Estimates for ideal, clean interfaces

Calculations on CuInSe2(110) covered by NiAs(10-10) with surrogate r2SCAN+rVV10 (remark: this method failed a lab check: work of separation) yield a work per unit area to separate the interface into two free surfaces of 0.59 J/m².
Calculations on WC(10-10) covered by Nb(111) with surrogate r2SCAN+rVV10 yield a work per unit area to separate the interface into two free surfaces of 4.7 J/m².
Calculations on B6As(0001) covered by WB2(0001) with surrogate r2SCAN+rVV10 (remark: this method failed a lab check: work of separation) yield a work per unit area to separate the interface into two free surfaces of 5.91 J/m².
Calculations on Ag2BaS2(0001) covered by TeO2(110) with surrogate r2SCAN+rVV10 yield a work per unit area to separate the interface into two free surfaces of 0.57 J/m².
Calculations on KI(100) covered by Bi2MgO6(100) with surrogate r2SCAN+rVV10 yield a work per unit area to separate the interface into two free surfaces of 0.47 J/m².
Calculations on NaInSe2(10-14) covered by Y2C3(100) with surrogate r2SCAN+rVV10 (remark: this method failed a lab check: work of separation) yield a work per unit area to separate the interface into two free surfaces of 1.55 J/m².
With surrogate r2SCAN+rVV10, we obtain for SiC(110) [F-43m] covered by CaMg2N2(0001) a work per unit area to separate the interface into two free surfaces of 2.25 J/m².
With surrogate r2SCAN+rVV10, we obtain for SiC(110) [F-43m] covered by NaF(100) a work per unit area to separate the interface into two free surfaces of 0.88 J/m².
With surrogate r2SCAN+rVV10, we obtain for RbSmS2(0001) covered by rhombohedral Al2O3(0001) a work per unit area to separate the interface into two free surfaces of 0.43 J/m².
With surrogate r2SCAN+rVV10, we obtain for P42/n Zr3Si(110) on I4/mmm BaO2(001) (remark: this method failed a lab check: work of separation) a work per unit area to separate the interface into two free surfaces of 7.4 J/m².
Calculations on Ir(110) covered by CoSn(20-21) with surrogate r2SCAN+rVV10 yield a work per unit area to separate the interface into two free surfaces of 3.93 J/m².
With surrogate r2SCAN+rVV10, we obtain for Nb2AlC(0001) covered by Re(0001) a work per unit area to separate the interface into two free surfaces of 5.51 J/m².